Compound	Space group	Case	Theory	Remark	Defect formation enthalpy with the Fermi energy at midgap [eV]
Br3Li6N	Ibca	magnesium substitutional on lithium (Mg_Li), at the defect's most favorable μ limit	ML-r²SCAN with HSE06 band edges	further charges may be stable	0.36
Mo7S16Si	Cm	tin substitutional on silicon (Sn_Si), at the defect's most favorable μ limit	ML-r²SCAN with HSE06 band edges	further charges may be stable	0.34